Surrogate-model predictions

[surrogate HSE06] AlN, As substituting for N paired with Si substituting for N: binding energy Eb (energy released on pairing) for As_N[+] + Si_N[2+] → (As_N–Si_N)[3+] = 1.51 eV
[ML-HSE06] beta-Si3N4, C substituting for Si paired with Ta substituting for Si: binding energy Eb (energy released on pairing) for C_Si[2-] + Ta_Si[-] → (C_Si–Ta_Si)[3-] = 1.97 eV
[surrogate HSE06] zinc-blende SiGe [#216], N substituting for Si paired with Sb substituting for Si, long-range-ordered alloy: binding energy Eb (energy released on pairing) for N_Si[+] + Sb_Si[+] → (N_Si–Sb_Si)[2+] = -0.1 eV
[surrogate HSE06] rutile SnO2 [#136], Si substituting for Sn paired with a C interstitial defect: binding energy Eb (energy released on pairing) for Si_Sn[0] + C_i[4+] → (Si_Sn–C_i)[4+] = 1.64 eV
[ML-estimated HSE06] diamond (C), Ge at a substitutional site paired with Ru at a substitutional site: binding energy Eb (energy released on pairing) for Ge_C[0] + Ru_C[-] → (Ge_C–Ru_C)[-] = -0.36 eV
[ML-predicted HSE06] α-Al2O3 [R-3c], Si on Al's site next to interstitial Mn: binding energy Eb (energy released on pairing) for Si_Al[-] + Mn_i[-] → (Si_Al–Mn_i)[2-] = 1.73 eV
[estimated HSE06] CuAu-I ordered GaInAs2 [#115], La substituting for Ga paired with a N interstitial defect, long-range-ordered alloy: binding energy Eb (energy released on pairing) for La_Ga[0] + N_i[+] → (La_Ga–N_i)[+] = 0.29 eV
[ML-estimated HSE06] ZnGaInO4 [#10], F substituting for O paired with Sc substituting for Ga, long-range-ordered alloy: binding energy Eb (energy released on pairing) for F_O[+] + Sc_Ga[0] → (F_O–Sc_Ga)[+] = 0.14 eV
[estimated HSE06] 4H-SiC, As substituting for Si paired with Mg substituting for C: binding energy Eb (energy released on pairing) for As_Si[+] + Mg_C[+] → (As_Si–Mg_C)[2+] = 0.51 eV
[ML-predicted HSE06] ZnSe, Al substituting for Zn paired with Zr substituting for Zn: binding energy Eb (energy released on pairing) for Al_Zn[+] + Zr_Zn[+] → (Al_Zn–Zr_Zn)[2+] = -0.26 eV
[ML-estimated HSE06] cubic BAs [F-43m], N on As's site next to a vacancy of B: binding energy Eb (energy released on pairing) for Fermi level at the valence band maximum = 0.79 eV
[ML-predicted HSE06] monoclinic HfO2 [P21/c], vacancy of O next to interstitial K: binding energy Eb (energy released on pairing) for Fermi level at the conduction band minimum = 1.29 eV